ML-r²SCAN predicts that the (0001) surface plane of trigonal SnGaO3 (P-31m, No. 162) has a predicted surface electronic gap of 0.39 eV.

ML-r2SCAN and r2SCAN+rVV10 gives monoclinic Sn3AsP2 (C2/m, No. 12) an α_el of 27.5 Å³ per formula unit.

ML-r²SCAN gives ScZr2Pt3 (P-3m1) a square root of the mean-square Fermi velocity of 3.99 ×10⁵ m/s.

ML-r²SCAN gives monoclinic Ir8Sn5Cu3Ga3Mg9 (Pm, No. 6) a Debye-averaged speed of sound of 2.48 km/s.

ML-r²SCAN predicts that monoclinic RbSr3O5 (P21/c, No. 14) has a volume per atom of 17.5 Å3/atom.

ML-r²SCAN gives orthorhombic Ag2Ba (Imma, No. 74) a vibrational contribution to the free energy at 298 K of -80 meV/atom.

ML-r2SCAN, against HSE06's band edges predicts that interstitial H in BeAl2GeN4 (Pmn21) has a distance of the deepest charge transition level from the closer band edge of 1.83 eV.

ML-r2SCAN+rVV10 predicts that hexagonal W3VSe8 (P-6m2, No. 187) has a vibrational contribution to the free energy at 600 K of -135 meV/atom.

ML-r2SCAN+U shifted to the HSE06 gap predicts that RbMn3AlO8 (Cm) has a direct contribution to the absorption coefficient at 589 nm of 0.0 per μm.

ML-r²SCAN gives rhombohedral ScFe2BiO6 (R3, No. 146) a T_D derived from the average phonon frequency of 618 K.

ML-r2SCAN+rVV10 gives a-Sb0.45Te0.36Ge0.19 (remark: a learned potential made the glass) an average atomic coordination of 3.0.

ML-r2SCAN+U predicts that Cs2PrI2Cl4 (I4/mmm) has a m_h* (ab plane) of 3.5 m0.

ML-r²SCAN predicts that Ba6O3NF2 (C2/m) has a net magnetization of 0.004 μB per atom.

ML-r2SCAN+U shifted to the HSE06 gap gives trigonal BaMoP2O8 (P-3, No. 147) an ordinary index n_o at 589 nm (E ⊥ c) of 1.90.

ML-r²SCAN predicts that ScV3W3O13 (P-3) has an elastic stiffness constant C33 of 276 GPa.

ML-r²SCAN gives orthorhombic H7N2Br (Cmmm, No. 65) a density of states effective mass of holes of 5.3 m0.